Surrogate-model predictions

cubic LuMg(110) covered by D022 NbGa3(112) / ML-r2SCAN+rVV10 / interface separation energy 2.65 J/m^2
rutile RuO2(110) covered by orthorhombic Nb2C(100) / ML-r2SCAN+rVV10 / interface separation energy 4.11 J/m^2
D03 LaMg3(111) covered by tetragonal FePt(101) / ML-r2SCAN+rVV10 / interface separation energy 3.1 J/m^2
P6/mmm ThNi2(10-10) on P63/mmc Ho(0001) / ML-r2SCAN+rVV10 / interface separation energy 3.98 J/m^2
Fm-3m DyH2(110) on Fm-3m CaS(100) / ML-r2SCAN+rVV10 (remark: this method failed a lab check: work of separation) / interface separation energy 0.55 J/m^2
hexagonal Re(0001) covered by orthorhombic Ru5Si3(100) / ML-r2SCAN+rVV10 / interface separation energy 5.05 J/m^2
P-3m1 BaMg2Sb2(0001) on P3221 SiO2(10-10) / ML-r2SCAN+rVV10 / interface separation energy 1.96 J/m^2
cubic SrF2(110) covered by chalcopyrite MgGeP2(100) / ML-r2SCAN+rVV10 / interface separation energy 0.24 J/m^2